Estimates for ideal, clean interfaces

film of NiSb2(010) [Pnnm] on HoS(100) [Fm-3m] by estimated r2SCAN+rVV10 => work of separation 1.17 J m-2
Fd-3m LuRh2(110) on Fd-3m Bi2Sn2O7(110) by estimated r2SCAN+rVV10 (remark: this method failed a lab check: work of separation) => work of separation 2.61 J m-2
film of KMgF3(100) [Pm-3m] on CeO2(111) [Fm-3m] by estimated r2SCAN+rVV10 => work of separation 0.58 J m-2
film of GdAlO3(100) [Pnma] on InTaO4(010) [P2/c] by estimated r2SCAN+rVV10 => work of separation 1.82 J m-2
film of YPt3(100) [Pm-3m] on WSe2(0001) [P63/mmc] by estimated r2SCAN+rVV10 (remark: this method failed a lab check: work of separation) => work of separation 1.17 J m-2
film of CoGe(001) [C2/m] on AlSb(110) [F-43m] by estimated r2SCAN+rVV10 (remark: this method failed a lab check: work of separation) => work of separation 2.14 J m-2
P63/mmc La(0001) on I41/amd Sn(110) by estimated r2SCAN+rVV10 => work of separation 2.35 J m-2
film of GeTe(100) [Fm-3m] on BaHfN2(001) [P4/nmm] by estimated r2SCAN+rVV10 => work of separation 0.71 J m-2
P4/nmm BaHfN2(001) on P-4m2 InGaP2(100) [zincblende (110)] by estimated r2SCAN+rVV10 => work of separation 0.61 J m-2
film of VN(100) [Fm-3m] on AuSn(10-10) [P63/mmc] by estimated r2SCAN+rVV10 => work of separation 0.89 J m-2
film of SrCN2(11-20) [R-3m] on ZnSb2O6(101) [P42/mnm] by estimated r2SCAN+rVV10 => work of separation 0.93 J m-2
film of Ru7B3(10-10) [P63mc] on GeSe(100) [Pnma] by estimated r2SCAN+rVV10 (remark: this method failed a lab check: work of separation) => work of separation 2.61 J m-2
film of TaIr3(111) [Pm-3m] on PtSe2(0001) [P-3m1] by estimated r2SCAN+rVV10 => work of separation 1.91 J m-2
P63/mmc Os(10-10) on P63/mmc MnTe(10-12) by estimated r2SCAN+rVV10 (remark: this method failed a lab check: work of separation) => work of separation 2.37 J m-2
film of YSi2(10-10) [P6/mmm] on Cu3TaSe4(100) [P-43m] by estimated r2SCAN+rVV10 (remark: this method failed a lab check: work of separation) => work of separation 1.01 J m-2
Pm-3m NiAl(110) on P-6m2 InSe(0001) by estimated r2SCAN+rVV10 (remark: this method failed a lab check: work of separation) => work of separation 0.35 J m-2